* C12H12Br3N2Sb in P-1: ML-r2SCAN+rVV10 distance to the next conduction band 0.08 eV
* Rb4SnS4 in P42/nmc: ML-r2SCAN+rVV10 distance to the next conduction band 0.35 eV
* Sn33F33Fe3MoO3P3 in R3: ML-r2SCAN+rVV10 distance to the next conduction band 0.15 eV
* NdNa2KBr2Cl4 in Imma: ML-r2SCAN+rVV10 distance to the next conduction band 0.04 eV
* Ba2Cu2CeS5 in C2/m: ML-DFT (r2SCAN) distance to the next conduction band 0.02 eV
* SnRb2Te4 in Pnma: ML-DFT (r2SCAN) distance to the next conduction band 0.02 eV
* C14H14O2 in P-1: ML-r2SCAN+rVV10 distance to the next conduction band 0.20 eV
* gittinsite (ZrCaSi2O7): ML-DFT (r2SCAN) distance to the next conduction band 0.18 eV
* AlSrIO6 in P312: ML-DFT (r2SCAN) distance to the next conduction band 3.25 eV
* Rb2U2MoO10 in P21/c: ML-DFT (r2SCAN) distance to the next conduction band 0.00 eV
* SnAuSbSe3 in P-1: ML-r2SCAN+rVV10 distance to the next conduction band 0.35 eV
* ReCeCsN4 in P21/m: ML-DFT (r2SCAN) distance to the next conduction band 0.05 eV
* CsAgCdCl4 in P21/m: ML-r2SCAN+rVV10 distance to the next conduction band 1.39 eV
* Mn10H12Ag2N2O6S8 in P21/c: ML-r2SCAN+rVV10 distance to the next conduction band 0.04 eV
* Mg4RbAs3 in P4/mmm: ML-DFT (r2SCAN) distance to the next conduction band 0.54 eV
* CaHF13As2 in P21/c: ML-DFT (r2SCAN) distance to the next conduction band 0.29 eV
* NbBa2TlO6 in P2221: ML-DFT (r2SCAN) distance to the next conduction band 0.43 eV
* ZrBa3Si2O9 in P21/c: ML-DFT (r2SCAN) distance to the next conduction band 0.02 eV
* LaSiBO5 in P31: ML-DFT (r2SCAN) distance to the next conduction band 0.00 eV
* RbBrF2 in R-3m: ML-DFT (r2SCAN) distance to the next conduction band 3.51 eV
* Mo2UTl2O8 in P-1: ML-DFT (r2SCAN) distance to the next conduction band 0.13 eV
* SnRb2As2 in Ibam: ML-r2SCAN+rVV10 distance to the next conduction band 0.37 eV
* C3H11Br3GaNSi in P21/c: ML-r2SCAN+rVV10 distance to the next conduction band 0.11 eV
* CuLu2LiSe4 in Pmn21: ML-r2SCAN+rVV10 distance to the next conduction band 0.03 eV
* Ac2LaK3Se6 in C2/m: ML-r2SCAN+rVV10 distance to the next conduction band 0.26 eV
* AcAlSeO6 in P312: ML-DFT (r2SCAN) distance to the next conduction band 3.11 eV
* Ag2In3K5Te2As4 in P-1: ML-r2SCAN+rVV10 distance to the next conduction band 0.60 eV
* Fe2MoTe2O8 in P-1: ML-DFT (r2SCAN) distance to the next conduction band 0.28 eV
* BeGa2As2O7 in R32: ML-DFT (r2SCAN) distance to the next conduction band 0.34 eV
* C12H10Sr4O2 in P21/c: ML-r2SCAN+rVV10 distance to the next conduction band 0.00 eV
* VNa2CsO4 in I-42m: ML-DFT (r2SCAN) distance to the next conduction band 0.18 eV
* Pb18H17BrN2O2 in P-1: ML-r2SCAN+rVV10 distance to the next conduction band 0.22 eV